Learned estimates of DFT results for real and hypothetical materials (not simulated directly).

When Sr2BaSb2 (Cmc21, No. 36) (temperature: 300) is calculated with ML-r²SCAN+rVV10, the Tr(κ_L)/3 of the isotopically pure material at room temperature (BTE, r2SCAN functional) is 0.84 W m-1 K-1. When Y2SeO6 (Pnnm) (at 300 K) is calculated with ML-DFT (r2SCAN), the κ_lat without phonon-isotope scattering is 6.2 W m-1 K-1. We ran ML-DFT (r2SCAN) on ScNb3(PO4)6 (R3, No. 146) (for T = 300 K) and found that its κ_lat without phonon-isotope scattering is 1.18 W m-1 K-1. We ran ML-r²SCAN+rVV10 on KPdAsS4 (P42/mnm, No. 136) (for T = 300 K) and found that its κ_lat without phonon-isotope scattering is 0.93 W m-1 K-1. When Na2CuFeF7 (C2/c) (at 300 K) is calculated with ML-r²SCAN+U, the κ_lat without phonon-isotope scattering is 1.38 W m-1 K-1. When K2Ba2CaAl2P2O12 (P-1, No. 2) (for T = 300 K) is calculated with ML-DFT (r2SCAN), the κ_lat without phonon-isotope scattering is 1.15 W m-1 K-1. We ran ML-r²SCAN+U on Fe3V(PO4)6 (R3, No. 146) (for T = 300 K) and found that its κ_lat without phonon-isotope scattering is 1.76 W m-1 K-1. When Be8Zn12Te15S3O2 (P2/c, No. 13) is calculated with ML-r²SCAN+rVV10, the Tr(κ_L)/3 of the isotopically pure material at room temperature (BTE, r2SCAN functional) is 5.4 W m-1 K-1. When Ra2Cd10GeTe11Se2 (Ccce, No. 68) is calculated with ML-DFT (r2SCAN), the Tr(κ_L)/3 of the isotopically pure material at room temperature (BTE, r2SCAN functional) is 0.38 W m-1 K-1. When CdAl4Sb4Se (Cm) (temperature: 300) is calculated with ML-DFT (r2SCAN), the Tr(κ_L)/3 of the isotopically pure material at room temperature (BTE, r2SCAN functional) is 9.4 W m-1 K-1. When Mg3AsN3 (R-3, No. 148) is calculated with ML-DFT (r2SCAN), the Tr(κ_L)/3 of the isotopically pure material at room temperature (BTE, r2SCAN functional) is 7.3 W m-1 K-1. When CdCu2SnSb2Te8O (P21/c, No. 14) is calculated with ML-DFT (r2SCAN), the Tr(κ_L)/3 of the isotopically pure material at room temperature (BTE, r2SCAN functional) is 0.70 W m-1 K-1. We ran ML-r²SCAN+rVV10 on BaSrPrNbO6 (P-1, No. 2) (for T = 300 K) and found that its κ_lat without phonon-isotope scattering is 1.54 W m-1 K-1. We ran ML-r²SCAN+rVV10 on MoTeS (P-3m1, No. 164) and found that its Tr(κ_L)/3 of the isotopically pure material at room temperature (BTE, r2SCAN functional) is 31.5 W m-1 K-1. When ordered Ba0.5Ca0.5Si2 (Pnma, No. 62) (for T = 300 K) is calculated with ML-DFT (r2SCAN), the κ_lat without phonon-isotope scattering is 1.01 W m-1 K-1. When HfMg4Zr2SiN8 (P21, No. 4) (for T = 300 K) is calculated with ML-DFT (r2SCAN), the κ_lat without phonon-isotope scattering is 13.0 W m-1 K-1.